Surrogate-model predictions (not simulated directly):

formula  space group  theory  effective mass of holes [m₀]
Sm$_2$Mn$_3$P$_4$S$_{12}$  P$\bar{1}$  ML-r²SCAN  5.8
Cs$_3$SbS$_4$·H$_2$O  P2$_1$/c  ML-r2SCAN+rVV10  11.4